Approximate values from a learned model for possibly hypothetical materials (not simulated directly).

Ca2TaN3 in C2/c, (100) surface plane, from the bulk band edges; ML-HSE06 hybrid DFT; E_vac − E_CBM: 0.5 eV
GeCdS2 in R3m, (10-14) surface plane, from the bulk band edges; ML-HSE06 hybrid DFT; E_vac − E_CBM: 3.8 eV
Ag2CdZn3Ga2Se8 in P-1, (11-3) surface, from the bulk band edges; ML-HSE06 hybrid DFT; E_vac − E_CBM: 4.4 eV
AgBe2PS4 in I-42m, (112) surface, from the bulk band edges; ML-HSE06 hybrid DFT; E_vac − E_CBM: 3.6 eV
Zn2SiS4 in Imma, (101) surface, from the bulk band edges; ML-r2SCAN meta-GGA; E_vac − E_CBM: 3.9 eV
Ba2Mg(FeO3)2 in R-3m, (0001) surface plane, from the bulk band edges; ML-HSE06 hybrid DFT; E_vac − E_CBM: 0.3 eV
CaYAgTe2S in Cmcm, (130) surface plane, from the bulk band edges; ML-r2SCAN+rVV10; E_vac − E_CBM: 3.6 eV
MgSO3 (magnesium sulfite) in P21/c, (001) surface plane, from the bulk band edges; ML-r2SCAN+U; E_vac − E_CBM: 1.5 eV
BaNiO3 in P63/mmc, (11-20) surface, from the bulk band edges; ML-r2SCAN meta-GGA; E_vac − E_CBM: 4.3 eV
CaSc3O5 in Cmcm, (023) surface, from the bulk band edges; ML-HSE06 hybrid DFT; E_vac − E_CBM: 1.9 eV
Ca2MgO3 in P21/m, (110) surface, from the bulk band edges; ML-r2SCAN meta-GGA; E_vac − E_CBM: 0.1 eV
RbSbClF3 in I-42m, (105) surface plane, from the bulk band edges; ML-HSE06 hybrid DFT; E_vac − E_CBM: 2.0 eV
LaNb3O9 in Pnma, (010) surface plane, from the bulk band edges; ML-HSE06 hybrid DFT; E_vac − E_CBM: 3.4 eV
BeHgPd2F12 in R-3, (01-12) surface plane, from the bulk band edges; ML-HSE06 hybrid DFT; E_vac − E_CBM: 7.2 eV
Cu2CaSiO5 in C2/m, (11-1) surface plane, from the bulk band edges; ML-HSE06 hybrid DFT; E_vac − E_CBM: 3.3 eV
LaBi3O6 in I4/mmm, (110) surface, from the bulk band edges; ML-r2SCAN+U; E_vac − E_CBM: 3.1 eV
NaAt·2H2O in P-1, (001) surface plane, from the bulk band edges; ML-HSE06 hybrid DFT; E_vac − E_CBM: 2.0 eV
Na4WO5 in I4/m, (001) surface plane, from the bulk band edges; ML-HSE06 hybrid DFT; E_vac − E_CBM: 0.2 eV
Se2XeBr10 in P-1, (001) surface plane, from the bulk band edges; ML-HSE06 hybrid DFT; E_vac − E_CBM: 4.6 eV
RuS2 in Pa-3, (111) surface, from the bulk band edges; ML-r2SCAN meta-GGA; E_vac − E_CBM: 5.3 eV
Ca5Cr2N7 in P-1, (023) surface, from the bulk band edges; ML-HSE06 hybrid DFT; E_vac − E_CBM: 1.1 eV
CsCuHgGeS4 in I-4, (100) surface plane, from the bulk band edges; ML-r2SCAN meta-GGA; E_vac − E_CBM: 4.2 eV
Cd4ZnFeGe2S8 in Amm2, (102) surface plane, from the bulk band edges; ML-r2SCAN meta-GGA; E_vac − E_CBM: 4.4 eV
B2CS in I-42d, (110) surface plane, from the bulk band edges; ML-HSE06 hybrid DFT; E_vac − E_CBM: 3.5 eV